Task: estimate the ML-DFT-r2SCAN result for the (10-12) surface of SrPd2Ir (P63/mmc).
Answer: γ_surf 1.24 J m⁻²

Q: What does ML-DFT-r2SCAN give for the (100) surface of NaCuSi11As8 (C2/m) (from the bulk band edges)?
A: The E_vac − E_VBM is 4.40 eV.